# Properties predicted by machine learning (not first-principles results)

Calculations on PtPd2Co in P4mm, No. 99 with ML-r2SCAN yield a shear modulus of 75 GPa.
Calculations on CdAl4BaO8 in P4/m, No. 83 with ML-r2SCAN+U yield a shear modulus of 49.0 GPa.
Calculations on CaPbSnS3 in Pca21 with ML-r2SCAN+rVV10 yield a shear modulus of 25.0 GPa.
With ML-PBEsol, we obtain for Rh3SrC in Pm-3m, No. 221 a shear modulus of 75 GPa.
With ML-r2SCAN, we obtain for Au6Pt4Sn2Ca3Sr3 in Cc, No. 9 a shear modulus of 25.3 GPa.
With ML-r2SCAN, we obtain for Ni2GeGa in Pmc2_1, No. 26 a shear modulus of 68 GPa.
With ML-r2SCAN, we obtain for Y8ScO4 in C2/m a shear modulus of 39.6 GPa.
With ML-r2SCAN, we obtain for Ru5CrNb6 in Cmmm, No. 65 a shear modulus of 75 GPa.
Calculations on VCa5P4 in Cm, No. 8 with ML-r2SCAN yield a shear modulus of 22.5 GPa.
Calculations on IrAsS in P2_13, No. 198 with ML-r2SCAN+rVV10 yield a shear modulus of 126 GPa.
Calculations on Nb2MgB3 in Fmmm with ML-r2SCAN yield a shear modulus of 157 GPa.
With ML-r2SCAN, we obtain for Pb21FeS11 in R3m, No. 160 a shear modulus of 12.1 GPa.
With ML-r2SCAN+rVV10, we obtain for C4H12N2O8As2Zn2 in P-1 a shear modulus of 14.8 GPa.
Calculations on OsReBr6Cl6F4 in P2_1/c, No. 14 with ML-r2SCAN+rVV10 yield a shear modulus of 5.7 GPa.
With ML-r2SCAN, we obtain for Ta4Pt5Ga4 in P-43m a shear modulus of 69 GPa.
Calculations on Gd4Si3S12 in P21/c with ML-r2SCAN+rVV10 yield a shear modulus of 26.3 GPa.